Estimates, from a fitted model

Columns: ML-estimated energy gap [electronvolts]; ML-estimated average atomic volume [Å³]; ML-estimated enthalpy of formation [eV/atom]
BaAgPO4 | 4.12 14.96 -2.48
Ta2Tl4As4Pb4S21 | 1.68 24.9 -0.44
Ag0.05Ge0.95F2 | 4.48 16.09 -2.12
AgIn0.79Sn0.21O2 | 2.74 14.41 -1.24
Cs6CdSe4 (No. 186) | 2.73 42.0 -1.27
Sr2CuSO6 | 2.79 12.89 -2.34
LaCd4B3O10 | 3.75 12.29 -2.28
Cu1.8Ag0.2ZnSnSe4 | 1.00 23.2 -0.48
Ru3H6O3N4 | 1.92 8.97 -0.35
CuFe0.92Mn0.08O2 | 1.28 11.34 -1.35
ZnGa2SeS2.85O0.15 | 3.20 21.5 -0.96
Tb4Ti0.99Zr0.01Se4O4 | 0.23 19.09 -2.89
LaSbTe0.1Se1.9O | 0.89 24.2 -1.77
PbSn0.001Te0.999 | 0.29 33.2 -0.37
Sb2Te2.95S0.05 | 0.29 31.8 -0.12
Cd0.2Ag0.4In2.4Te1.2S2.8 | 1.61 27.5 -0.59
Sr2GeO2 | 1.37 20.2 -2.40
Al0.08In0.92N | 1.22 15.00 -0.19
AlSb(SeO4)2 | 4.49 13.25 -1.62
WSe4Br6 | 1.71 30.2 -0.36
SnHfSe2.94S0.06 | 0.99 25.9 -1.05
Ba2La0.25Nd0.75NbO6 | 3.93 15.83 -3.33
Mg6PS5I | 3.36 21.0 -1.48
TbBiFe2O6 | 1.81 12.04 -2.17
Na2CdI4 | 3.60 38.3 -1.14
InAgSe5 | 1.50 26.0 -0.26
Lu3OsO7 | 1.23 12.33 -3.02
InSeCl | 2.71 27.4 -0.96
K4LaHg4P5 | 0.89 27.0 -0.53
Pt0.01Pd0.99S | 0.98 17.18 -0.39
RbLu7S11 | 2.21 24.8 -2.23
Rb0.1Cs1.9NbCuO4 | 3.16 21.6 -2.16